Estimated by a model fitted to DFT

Formula, Method, Remark, Interface separation energy [J/m^2]
Fm3̄m copper(110) deposited on Pnnm tetraindium tritelluride (010), estimated r2SCAN+rVV10, this method failed a lab check: work of separation, 0.9
P4/mmm PdHg(110) deposited on Fddd scandium(III) telluride (001), estimated r2SCAN+rVV10, this method failed a lab check: work of separation, 1.1
Pm-3m LaSn3(100) on P63/mmc Ti(0001), estimated r2SCAN+rVV10, -, 3
R3̄m bismuth(011̄2) deposited on P4₂/mnm magnesium antimonate (001), estimated r2SCAN+rVV10, this method failed a lab check: work of separation, 1.7
Cmcm LaRh(001) deposited on Imma zinc orthostannate (001) [spinel (100)], estimated r2SCAN+rVV10, this method failed a lab check: work of separation, 2.9
Cmcm Y3Ge4(001) on Pmmn Ag3Sn(100), estimated r2SCAN+rVV10, -, 1.5
C2/m Nb2Se(001) on P-6m2 WC(10-10), estimated r2SCAN+rVV10, -, 1.9
Pm3̄m SmRh(111) deposited on Fm3̄m lithium selenide (110), estimated r2SCAN+rVV10, this method failed a lab check: work of separation, 1.2
Fm3̄m neodymium monosulfide (100) deposited on Fm3̄m zirconium dodecaboride (100), estimated r2SCAN+rVV10, -, 2.1
Im3̄m tantalum(110) deposited on I4₁md niobium phosphide (103), estimated r2SCAN+rVV10, -, 4.5
P4/mmm titanium aluminide (001) deposited on P4/nmm lanthanum copper oxysulfide (102), estimated r2SCAN+rVV10, this method failed a lab check: work of separation, 2.4
Fm3̄m actinium(111) deposited on Pm3̄m TiIr₃(110), estimated r2SCAN+rVV10, -, 4.1
Pm3̄m cesium auride (110) deposited on Fd3̄m carbon(111), estimated r2SCAN+rVV10, -, 0.8
Fd3̄m HfW₂(110) deposited on Pa3̄ MgSe₂(110), estimated r2SCAN+rVV10, this method failed a lab check: work of separation, 3.6
P42/mnm MgSb2O6(100) on Pn-3m Ag2O(110), estimated r2SCAN+rVV10, -, 0.8
Pm3̄n tungsten(110) deposited on Pnma phosphorus pentoxide (100), estimated r2SCAN+rVV10, this method failed a lab check: work of separation, 2.2